crystal & method & remark & valence band offset ΔE$_v$ (positive if lower in AlAs$_{0.3125}$Sb$_{0.6875}$) [eV] \\
\hline
ZnCdSe (Zn content 43.75%)/AlAsSb (Sb content 68.75%) interface, coherently strained to (001)-oriented GaP$_{0.5}$Sb$_{0.5}$ & ML-HSE06+SOC & this method failed a lab check & -1.22 \\